ML-r2SCAN+rVV10 with HSE06 band edges gives NbAs(001)/Bi2O3(010) (remark: this method failed a lab check) an n-type Schottky barrier height of 1.1 eV. ML-r2SCAN+rVV10 with HSE06 band edges predicts that Pnma Ru4Si3(001) on Fm-3m HgF2(111) (remark: this method failed a lab check) has an n-type Schottky barrier height of -0.2 eV. ML-r2SCAN+rVV10 with HSE06 band edges predicts that Sb2Te(0001)/ferroelectric orthorhombic ZrO2(110) (remark: this method failed a lab check) has an n-type Schottky barrier height of 2.5 eV. ML-r2SCAN+rVV10 with HSE06 band edges predicts that I4/mmm ZrH2(101) on Pnma Sr2Si(001) (remark: this method failed a lab check) has an n-type Schottky barrier height of 0.3 eV.